Properties predicted by machine learning for possibly hypothetical materials

ML-r2SCAN+rVV10 run on Cu3Sn3BiBr10 [C2/m] finished: valence-band hole effective mass = 2.50 m_0
ML-r2SCAN+rVV10 run on barium magnesium bromide (Ba2MgBr6) [P21/c] finished: valence-band hole effective mass = 3.5 m_0
ML-r2SCAN+rVV10 run on YAuSnTe3 [Pnma] finished: valence-band hole effective mass = 0.41 m_0
ML-r2SCAN+rVV10 run on Ba3Ca2Sb2As2 [Pmc21] finished: valence-band hole effective mass = 0.76 m_0
ML-r2SCAN+rVV10 run on Cs2MgGeTe4 [Fddd] finished: valence-band hole effective mass = 1.13 m_0
ML-DFT-r2SCAN run on Cs2Rb6AgHg3H15 [P63/mmc] finished: valence-band hole effective mass = 2.21 m_0
ML-DFT-r2SCAN run on C30H36B2O4 [R-3m] finished: valence-band hole effective mass = 7.0 m_0
ML-r2SCAN+rVV10 run on strontium magnesium tin telluride (Sr2MgSn3Te6) [C2/m] finished: valence-band hole effective mass = 0.317 m_0
ML-DFT-r2SCAN run on AgScSeS [Cm] finished: valence-band hole effective mass = 0.54 m_0
ML-DFT-r2SCAN run on Al4BiScTi4O15 [Cmmm] finished: valence-band hole effective mass = 8.5 m_0
ML-r2SCAN+rVV10 run on Rb4YSbCl12 [P4/mmm] finished: valence-band hole effective mass = 2.29 m_0
ML-r2SCAN+U run on CaLaCrMoO6 [Pc] finished: valence-band hole effective mass = 4.5 m_0
ML-r2SCAN+rVV10 run on C7H7MgSbO6 [C2/c] finished: valence-band hole effective mass = 6.0 m_0
ML-DFT-r2SCAN run on cesium sodium copper antimonide (CsNa2Cu3Sb2) [R-3m] finished: valence-band hole effective mass = 0.43 m_0
ML-DFT-r2SCAN run on indium aluminum chromium sulfide (InAl2CrS6) [C2/c] finished: valence-band hole effective mass = 1.77 m_0
ML-r2SCAN+rVV10 run on C5H7ClNO4PZn [P21/c] finished: valence-band hole effective mass = 7.6 m_0